Surrogate-model predictions

{"formula": "sapphire (alumina)", "case": "substitutional Ag impurity at the Al site adjacent to a substitutional Cl impurity at the O site", "xc": "ML-HSE06", "remark": "shallow levels aren't counted", "(0/1+) defect level above the top of the valence band [eV]": 1.09}